Surrogate-model predictions for known or invented materials (not calculations):

When germanium incorporated on the phosphorus sublattice (Ge<sub>P</sub>) in CuP<sub>10</sub> (P-1, triclinic) is calculated with ML-r2SCAN+rVV10 with HSE06 band edges (remark: further charges may be stable), the transition level above valence band (0/-1) is 0.42 eV. We ran ML-DFT-r2SCAN on the (10-14) facet of lanthanum monophosphide (LaP) (P6<sub>3</sub>/mmc, hexagonal) and found that its work function is 3.01 eV. We ran ML-DFT-r2SCAN on a dilute Te solute in palladium (Pd) and found that its heat of solution from its element is -0.84 eV. When Ni<sub>3</sub>Ge on top of 6H-SiC(0001) is calculated with ML-r2SCAN with HSE06 band edges (remark: this method failed a lab check), the electron barrier is 1.20 eV. When CuZn(110)/LiF(001) is calculated with ML-r2SCAN+rVV10 (remark: this method failed a lab check), the work of separation is 0.31 J/m². We ran ML-r2SCAN+U on K<sub>2</sub>NiSnO<sub>4</sub> (C2, monoclinic) (T = 300 K) and found that its isotopically pure lattice thermal conductivity is 2.82 W/(m K). When β-Al0.75In0.25GaO3/β-Al0.5Ga1.5O3 on β-Al1.25In0.25Ga0.5O3(001) is calculated with an ML model of a dielectric-dependent hybrid+SOC (remark: this method failed a lab check), the hole barrier from the first layer into the second is -0.03 eV. We ran ML-DFT-r2SCAN on largely disordered Sr3Ir on amorphous Al2O3 (remark: a learned potential made the glass; this method failed a lab check) and found that its effective work function is 3.15 eV. When a Cu<sub>3</sub>VS<sub>4</sub>(100)/SmSF(001) stack is calculated with ML-r2SCAN+rVV10 with HSE06 band edges (remark: 4f levels left out), the valence offset (film less substrate) is 1.20 eV. We ran ML-r2SCAN+rVV10 with HSE06 band edges on PdBi<sub>2</sub>/ML ZrSe<sub>3</sub> (remark: this method failed a lab check) and found that its electron barrier is 0.41 eV. We ran ML-DFT-HSE06 on the (001) surface of NbCl5 (C2/c) (from the bulk band edges) and found that its ionization potential is 8.54 eV. We ran ML-r2SCAN+rVV10 on amorphous Ta<sub>2</sub>O<sub>5</sub>-Ga<sub>2</sub>O<sub>3</sub> (molar ratio 57:43) (remark: a learned potential made the glass) and found that its formation energy is -2.65 eV/atom. We ran ML-r2SCAN+rVV10 on Au(110)/ML WSe<sub>2</sub> and found that its unrelaxed work of separation is 0.75 J/m². When Ga and Pd on each other's sites in Ca2PdGa3 (P6/mmm) (charge: 0) is calculated with ML-DFT-r2SCAN, the energy to exchange two nearby atoms is 0.49 eV. We ran ML-r2SCAN+rVV10 on a TiSb<sub>2</sub>(110)/Mo<sub>3</sub>Si(110) stack (remark: this method failed a lab check) and found that its work of separation is 3.66 J/m². When β-AlIn0.25Ga0.75O3/β-In0.25Ga1.75O3 on β-Sc2O3(−201) is calculated with an ML model of a dielectric-dependent hybrid+SOC (remark: this method failed a lab check), the electron barrier from the first layer into the second is -0.70 eV.